Values estimated by a neural network for possibly hypothetical materials (not first-principles results).

ML-DFT-r2SCAN run on Ti2Cu4Zn (Immm) finished: electron-phonon resistivity at 300 K = 31.5 μΩ cm
ML-r2SCAN+rVV10 run on orthorhombic Ba3P4(010) on an orthorhombic BaZnF4(010) substrate (remark: this method failed a lab check) finished: work of separation = 0.61 J m⁻²
ML-DFT-r2SCAN run on BiRh3Te5 (P2/m) finished: intraband plasma frequency = 2.90 eV
ML-r2SCAN+rVV10 on a learned potential's paths run on Cu2Au2TiS4 (P4_2/mcm), Au_i diffusion, ion charge: 1, path: the easiest finished: migration barrier Em = 0.28 eV
ML-r2SCAN+rVV10 run on amorphous Al85Pb9La6 oxide (remark: a learned potential made the glass) finished: gravimetric density = 4.04 g/cm³
an ML model of a dielectric-dependent hybrid+SOC run on PbTiO3/Ag0.5Na0.5NbO3 heterostructure (substrate: Ba0.5Sr0.5TiO3(001)) (remark: this method failed a lab check) finished: valence band offset Ev(first layer) − Ev(second layer) = 0.49 eV
ML-r2SCAN+rVV10 run on aluminum germanium zirconium oxide glass (Ge/(Al+Ge+Zr) = 0.36, Zr/(Al+Ge+Zr) = 0.27) (remark: a learned potential made the glass) finished: Young modulus = 113 GPa
ML-r2SCAN+rVV10 run on AlGa2As2P (C2) finished: mean linear CTE at 300 K = 5.1 ×10⁻⁶ K⁻¹
ML-r2SCAN on a learned potential's paths run on GaAlTe2 (C2/c), migration of the Ga vacancy, ion charge: 1, path: the easiest finished: migration barrier Em = 0.79 eV
ML-DFT-r2SCAN run on Cu2MnSe4 (Imma) finished: E_f = -0.39 eV per atom
ML-DFT-r2SCAN run on RhAuIr2(111) surface (P4/mmm) finished: r2SCAN-calculated adsorption energy E_ads for OOH = 3.57 eV
ML-DFT-r2SCAN run on amorphous SiO2/HfO2 with an oxide layer of 75% V and 25% Nd (remark: a learned potential made the glass; this method failed a lab check; the HfO2 is largely crystalline) finished: shift in threshold voltage = -0.287 V